Surrogate-model predictions for known or invented materials (not first-principles results).

Ac2Ti2Zn7Ge4Ir3 (space group I4mm, No. 107) by ML-r²SCAN => formation energy with spin-orbit coupling -0.52 eV/atom
SrPr2Se2S2 (space group Aea2, No. 41) by ML-r²SCAN+rVV10 => Young's modulus 83 GPa
Y3La2Se (space group Immm, No. 71) by ML-r²SCAN+rVV10 => interband ε2 (1 eV) 31.7
monoclinic XeF3(010)/orthorhombic MgB7(011) junction by ML-r²SCAN+rVV10 with HSE06 band edges => conduction offset (film less substrate) 0.41 eV
InSb3(01-12) surface (space group R-3m, No. 166) by ML-r²SCAN => tensile surface stress averaged over directions 0.44 N/m
Y3Cu4Ir4 (space group R-3, No. 148) by ML-r²SCAN => colour CIELAB (L*) 81.3
amorphous Zr53Si24Hf23 oxide by ML-r²SCAN+rVV10 (remark: a learned potential made the glass) => mean bond length 2.040 Å
SrThO3 (strontium thorate) (space group R3c, No. 161) by ML-r²SCAN => predicted gap slope with log volume -2.50 eV
cubic C(110)/rhombohedral Bi2Te2S(0001) junction by ML-r²SCAN+rVV10 with HSE06 band edges => conduction offset (film less substrate) 4.14 eV
La7Al5Ag6Pd3Rh2 (space group Immm, No. 71) by ML-r²SCAN => states at Fermi level 0.592 per eV per atom
TcSi24O47 (space group P1, No. 1), absolute temperature 300 K by ML-r²SCAN => median lifetime (heat carriers) 3.30 ps
Ca2GeSb6Te3Se10 (space group R3m, No. 160), absolute temperature 300 K by ML-r²SCAN+rVV10 => frequency below which heat is carried (90%) 103 cm-1
Gd2HfCdBi6O15 (space group R3, No. 146) by ML-r²SCAN => predicted least direct gap with spin-orbit coupling 2.82 eV
ZrPt8Al2 (space group Immm) by ML-r²SCAN => interband ε2 (0.75 eV) 43.3
Ruddlesden–Popper Sr3Sn2O7(100) surface (space group Cmc21, No. 36) by ML-r²SCAN => predicted gap at face 2.94 eV
Hf7SnO16 (space group P-1, No. 2), absolute temperature 300 K by ML-r²SCAN => lattice thermal conductivity 7.4 W/(m K)